Surrogate-model predictions

ML-HSE06 run on β-Si3N4, one P atom in place of a host Si atom and an extra Li atom between lattice sites side by side finished: neutral binding energy = 3.55 eV
ML-HSE06 run on Si-I, nearest-neighbour configuration of a single H interstitial and the Se_Si substitutional defect (remark: shallow levels aren't counted) finished: transition level above valence band (+1/0) = 1.04 eV
estimated HSE06 run on fluorite CaF2, Hf_int [+2] finished: migration barrier = 2.22 eV
ML-HSE06 run on wurtzite GaN, Al substituting for Ga paired with Cl at a N site finished: binding energy for all-neutral constituents = 0.15 eV
surrogate HSE06 run on α-Al2O3, Y atom occupying an Al site beside Fe replacing an Al atom (remark: shallow levels aren't counted) finished: +1/0 thermodynamic level (from VBM) = 1.27 eV
ML-predicted HSE06 run on beta-Ga2O3, Y on Ga's site next to a vacancy of Ga finished: fixed-charge binding energy (q = 0) = 0.61 eV
ML-HSE06 run on hafnon, HfSiO4, Sn in place of one Si atom beside Re replacing a Hf atom (remark: shallow levels aren't counted) finished: (0/-1) level measured from the valence band maximum = 5.21 eV
estimated HSE06 run on sinoite (Si2N2O), Ga on Si's site next to Ti on Si's site (remark: shallow levels aren't counted) finished: thermodynamic charge transition level (-1/-2) from the valence band = 5.24 eV
surrogate r2SCAN run on rock-salt ZrN, Si on the N site paired with a N vacancy finished: kinetic barrier to long-range diffusion = 4.18 eV
surrogate r2SCAN run on SnO2 [P42/mnm], interstitial silicon diffusion, rutile, charge +2 finished: energy barrier for diffusion (excluding formation) = 1.15 eV
ML-HSE06 run on zircon, ZrSiO4, substitutional carbon on the zirconium sublattice next to a beryllium interstitial finished: complex binding energy for total charge -3 = 4.33 eV
estimated r2SCAN run on InGaZnO4 [P2/m], interstitially diffusing Si carrying total charge +2, ordered crystalline finished: migration enthalpy = 1.29 eV
ML-HSE06 run on diamond, complex of N replacing a C atom and a K interstitial finished: complex binding energy with E_F at the valence band's top = -1.07 eV
ML-predicted HSE06 run on monoclinic HfO2, Al_Hf substitution paired with Lu at a Hf site finished: binding energy of the neutral pair = 1.52 eV
ML-HSE06 run on SiC, Ru_int, q = +1, 3C finished: activation energy for migration = 2.23 eV
surrogate HSE06 run on quartz-type GeO2, fluorine replacing an oxygen atom next to a nickel interstitial (remark: shallow levels aren't counted) finished: E_C − ε(+2/+1) = 3.96 eV
estimated HSE06 run on c-BN, F on N's site next to Na on B's site (remark: shallow levels aren't counted) finished: thermodynamic +2/+1 level above the valence band = 0 eV
ML-estimated HSE06 run on zinc-blende InP, vacant P site directly beside O at an interstitial site (remark: shallow levels aren't counted) finished: transition level above valence band (+3/+1) = 0.06 eV
surrogate HSE06 run on rhombohedral LaAlO3, substitutional Zr on the Al site and a single Mo atom replacing La on neighbouring sites (remark: shallow levels aren't counted) finished: ε(0/-1) measured down from the conduction band edge = 0.57 eV
surrogate HSE06 run on bixbyite In2O3, S on O's site next to Ti on In's site finished: complex binding energy with E_F at the host's own trapped hole's level = -0.92 eV
ML-estimated HSE06 run on Cu2O [Pn-3m], Mn interstitial and Be on the Cu sublattice side by side finished: binding energy of the complex formed via Be_Cu(+1) + Mn_i(0) → Be_Cu–Mn_i(+1) = 1.11 eV
surrogate HSE06 run on wurtzite ZnO, Mo at a site normally held by Zn and one Sc atom in place of a host Zn atom side by side (remark: shallow levels aren't counted) finished: transition level above valence band (+4/+3) = 0.38 eV
ML-estimated HSE06 run on zinc-blende GaAs, extra Cl atom between lattice sites and Cl at an interstitial site on neighbouring sites finished: binding energy in the neutral charge state = 1.17 eV
surrogate HSE06 run on 2H-WSe2, nearest-neighbour configuration of a single Ti atom replacing W and Ti on the W sublattice finished: stabilization energy of the pair in Ti_W(-1) + Ti_W(0) → Ti_W–Ti_W(-1) = 0.19 eV
ML-HSE06 run on HfZrO4 [Pc], nearest-neighbour pair of interstitial Zr and substitutional Mn on the Zr site, an ordered alloy (remark: shallow levels aren't counted) finished: location of ε(-3/-4) above the valence band edge = 5.51 eV
ML-HSE06 run on rutile TiO2 [P42/mnm], H_i interstitial beside a P_O substitution finished: charge-conserving binding energy for P_O(+7) + H_i(+1) → P_O–H_i(+8) = 0.16 eV
ML-HSE06 run on SiGe, ordered as zinc blende (the real alloy is random), first-neighbour pair formed by B on the Si sublattice and one In atom in place of a host Ge atom finished: pair binding energy at total charge -2 = -0.28 eV
ML-predicted HSE06 run on monoclinic ZrO2 [P21/c], one Si atom in place of a host Zr atom with Na occupying one Zr site as its nearest neighbour finished: binding energy (attraction positive) for Na_Zr(-3) + Si_Zr(0) → Na_Zr–Si_Zr(-3) = 0.92 eV
estimated HSE06 run on low quartz (SiO2), Nb replacing a Si atom paired with Sb replacing a Si atom finished: equilibrium binding energy at the valence band's top = -0.73 eV
surrogate DFT (r2SCAN) run on rhombohedral yttrium oxyfluoride, interstitial vanadium diffusion, q=+2 finished: migration barrier = 2.07 eV
ML-predicted HSE06 run on wurtzite AlN, one Ca atom in place of a host Al atom paired with Ta on the Al sublattice at nearest-neighbour distance (remark: shallow levels aren't counted) finished: depth of the +2/+1 level below the CBM = 5.41 eV
surrogate HSE06 run on diamond-cubic Ge [Fd-3m], Te on Ge's site next to interstitial F finished: binding energy of the +1 complex = 0.79 eV